Machine-learning estimates, not calculations

estimated HSE run on bixbyite In2O3 [Ia-3], Mn on In's site next to Zr on In's site finished: complex binding energy (energy cost of separating the pair) for Mn_In^2+ + Zr_In^+ -> (Mn_In-Zr_In)^3+ = -0.55 eV